- film of YbIn(110) (Pm-3m) on ZnTiO3(0001) (R-3): ML-r²SCAN+rVV10 with HSE06 band edges (remark: this method failed a lab check) n-type Schottky barrier height 0.63 eV
- film of HfMo2(111) (Fd-3m) on GaP(110) (F-43m): ML-r²SCAN+rVV10 with HSE06 band edges (remark: this method failed a lab check) n-type Schottky barrier height 1.09 eV
- film of ZrMo2(111) (Fd-3m) on Li3Sb(110) (Fm-3m), lattice match 3: ML-r²SCAN+rVV10 with HSE06 band edges (remark: this method failed a lab check) n-type Schottky barrier height 0.41 eV
- film of Ti2C(111) (Fd-3m) on BN(0001) (P6_3/mmc): ML-r²SCAN+rVV10 with HSE06 band edges (remark: this method failed a lab check) n-type Schottky barrier height 2.12 eV
- P63/mmc Ru(10-10) on I4/mmm Sr3Ti2O7(001): ML-r²SCAN+rVV10 with HSE06 band edges (remark: this method failed a lab check) n-type Schottky barrier height 0.34 eV
- film of Cd(10-10) (P6_3/mmc) on BaSiO3(001) (P2_12_12_1): ML-r²SCAN+rVV10 with HSE06 band edges (remark: this method failed a lab check) n-type Schottky barrier height 2.47 eV
- P63/mmc Mg(10-10) on Ia-3 Lu2O3(100): ML-r²SCAN+rVV10 with HSE06 band edges (remark: this method failed a lab check) n-type Schottky barrier height 1.15 eV
- Fm-3m Co2FeSi(111) on I-42d AgAlTe2(110): ML-r²SCAN+rVV10 with HSE06 band edges (remark: this method failed a lab check) n-type Schottky barrier height 1.02 eV
- film of Cu(100) (Fm-3m) on YCuO2(11-20) (P6_3/mmc): ML-r²SCAN+rVV10 with HSE06 band edges (remark: this method failed a lab check) n-type Schottky barrier height 2.00 eV
- film of PrHg(110) (Pm-3m) on Sb2Te3(0001) (R-3m): ML-r²SCAN+rVV10 with HSE06 band edges (remark: this method failed a lab check; 4f levels left out) n-type Schottky barrier height -0.23 eV
- film of ScAl3(110) (Pm-3m) on Bi2SiO5(110) (Cmc2_1): ML-r²SCAN+rVV10 with HSE06 band edges (remark: this method failed a lab check) n-type Schottky barrier height 0.51 eV
- film of TaC(100) (Fm-3m) on BAs(110) (F-43m): ML-r²SCAN+rVV10 with HSE06 band edges (remark: this method failed a lab check) n-type Schottky barrier height 1.50 eV
- film of Nb(110) (Im-3m) on Ca4As2O(001) (I4/mmm): ML-r²SCAN+rVV10 with HSE06 band edges (remark: this method failed a lab check) n-type Schottky barrier height 0.03 eV
- Im-3m V(110) on C2/m Sc2Si2O7(010): ML-r²SCAN+rVV10 with HSE06 band edges (remark: this method failed a lab check) n-type Schottky barrier height 1.51 eV
- film of Ti2AlN(0001) (P6_3/mmc) on CdAs2(100) (I4_122): ML-r²SCAN+rVV10 with HSE06 band edges (remark: this method failed a lab check) n-type Schottky barrier height 0.14 eV
- Pm-3m NdHg(111) on P4/nmm SrHBr(001): ML-r²SCAN+rVV10 with HSE06 band edges (remark: this method failed a lab check; 4f levels left out) n-type Schottky barrier height 0.64 eV
- Cmcm TiSi2(010) on P-3m1 La2O3(0001): ML-r²SCAN+rVV10 with HSE06 band edges (remark: this method failed a lab check) n-type Schottky barrier height 1.41 eV
- film of Sb2Te(0001) (P-3m1) on Mg2GeO4(110) (Fd-3m): ML-r²SCAN+rVV10 with HSE06 band edges (remark: this method failed a lab check) n-type Schottky barrier height 1.51 eV
- Pm-3n W(100) on Fddd Sc2Te3(001): ML-r²SCAN+rVV10 with HSE06 band edges (remark: this method failed a lab check) n-type Schottky barrier height 0.20 eV
- film of YZn(111) (Pm-3m) on AlGaAs2(100) (P-4m2) [zincblende (110)], lattice match 2: ML-r²SCAN+rVV10 with HSE06 band edges (remark: this method failed a lab check) n-type Schottky barrier height 0.80 eV
- film of HfGe2(010) (Cmcm) on CaS(100) (Fm-3m): ML-r²SCAN+rVV10 with HSE06 band edges (remark: this method failed a lab check) n-type Schottky barrier height 0.59 eV
- film of Tl(10-10) (P6_3/mmc) on ScPdSb(110) (F-43m): ML-r²SCAN+rVV10 with HSE06 band edges (remark: this method failed a lab check) n-type Schottky barrier height 0.47 eV
- Cmcm TiSi2(021) on R3c BiFeO3(11-20): ML-r²SCAN+rVV10 with HSE06 band edges (remark: this method failed a lab check) n-type Schottky barrier height 0.92 eV
- film of Ta(100) (Im-3m) on SnF4(001) (I4/mmm): ML-r²SCAN+rVV10 with HSE06 band edges (remark: this method failed a lab check) n-type Schottky barrier height 0.03 eV